Within ML-DFT (r2SCAN), KTlBa5Nb8O26 in C2/m (remark: without LO-TO splitting) is found to have a highest optical phonon frequency at Γ of 924 cm-1.

monoclinic Al3ScBaTe4O3 in P21/c, no. 14 was studied in ML-r2SCAN+rVV10 (remark: without LO-TO splitting), where its highest optical phonon frequency at Γ equals 879 cm-1.

AlGeTaO6 in Pbcn was studied in ML-r2SCAN0 (remark: without LO-TO splitting), where its highest optical phonon frequency at Γ equals 907 cm-1.

ScB5O9 in P6mm was studied in ML-DFT (r2SCAN) (remark: without LO-TO splitting), where its highest optical phonon frequency at Γ equals 1568 cm-1.

orthorhombic PtSc3N4 in Immm, no. 71 was studied in ML-DFT (r2SCAN) (remark: without LO-TO splitting), where its highest optical phonon frequency at Γ equals 664 cm-1.

orthorhombic Zn2BO4H in Pbca, no. 61 was studied in ML-DFT (r2SCAN) (remark: without LO-TO splitting), where its highest optical phonon frequency at Γ equals 3713 cm-1.

Within ML-DFT (r2SCAN), orthorhombic AlFe4Ta3Sb2 in Imm2, no. 44 (remark: without LO-TO splitting) is found to have a highest optical phonon frequency at Γ of 367 cm-1.

Within ML-DFT (r2SCAN), tetragonal Fe4TiGe3 in P4/mmm, no. 123 (remark: without LO-TO splitting) is found to have a highest optical phonon frequency at Γ of 312 cm-1.

Within ML-DFT (r2SCAN), tetragonal CuZn9Ca2 in P-4n2, no. 118 (remark: without LO-TO splitting) is found to have a highest optical phonon frequency at Γ of 231 cm-1.

Within ML-r2SCAN+rVV10, LiTlHPO3 in C2 (remark: without LO-TO splitting) is found to have a highest optical phonon frequency at Γ of 2350 cm-1.

orthorhombic AuRb3Si4 in Pmmn, no. 59 was studied in ML-DFT (r2SCAN) (remark: without LO-TO splitting), where its highest optical phonon frequency at Γ equals 476 cm-1.

Within ML-DFT (r2SCAN), monoclinic Ag2Cu2Ti2GeO9 in P21, no. 4 (remark: without LO-TO splitting) is found to have a highest optical phonon frequency at Γ of 793 cm-1.

Within ML-DFT (r2SCAN), triclinic Ti8La2Si3P13 in P-1, no. 2 (remark: without LO-TO splitting) is found to have a highest optical phonon frequency at Γ of 459 cm-1.

rhombohedral VAl2GaO6 in R3, no. 146 was studied in ML-DFT (r2SCAN) (remark: without LO-TO splitting), where its highest optical phonon frequency at Γ equals 732 cm-1.

Within ML-r2SCAN+rVV10, orthorhombic Hg3In3Al18Sb2Te30 in Ibca, no. 73 (remark: without LO-TO splitting) is found to have a highest optical phonon frequency at Γ of 377 cm-1.

Within ML-r2SCANh, triclinic Nb8NaRb7O16F16 in P1, no. 1 (remark: without LO-TO splitting) is found to have a highest optical phonon frequency at Γ of 981 cm-1.

Within ML-DFT (r2SCAN), C8H12Cl2N2O2 in P-1 (remark: without LO-TO splitting) is found to have a highest optical phonon frequency at Γ of 3342 cm-1.

Within ML-r2SCAN+rVV10, orthorhombic GaLaSr2S5 in Cmc21, no. 36 (remark: without LO-TO splitting) is found to have a highest optical phonon frequency at Γ of 385 cm-1.

rhombohedral Al7Zn8SbAs8S8 in R3m, no. 160 was studied in ML-r2SCAN+rVV10 (remark: without LO-TO splitting), where its highest optical phonon frequency at Γ equals 440 cm-1.

HfFeRuGa in F-43m was studied in ML-DFT (r2SCAN) (remark: without LO-TO splitting), where its highest optical phonon frequency at Γ equals 228 cm-1.

Within ML-DFT (r2SCAN), monoclinic NaZnSO4Br in C2/c, no. 15 (remark: without LO-TO splitting) is found to have a highest optical phonon frequency at Γ of 1188 cm-1.

Within ML-DFT (r2SCAN), monoclinic Ti2PdAgF11 in C2/m, no. 12 (remark: without LO-TO splitting) is found to have a highest optical phonon frequency at Γ of 661 cm-1.

Within ML-r2SCANh, tetragonal LiBSe2 in I-42d, no. 122 (remark: without LO-TO splitting) is found to have a highest optical phonon frequency at Γ of 602 cm-1.

Within ML-DFT (r2SCAN), Ba7ThTa15MoO48 in P3 (remark: without LO-TO splitting) is found to have a highest optical phonon frequency at Γ of 863 cm-1.